1. TiRa2O3F2 in #129: ML-r2SCAN (remark: without LO-TO splitting) maximum zone-center phonon frequency (no LO-TO splitting) 737 1/cm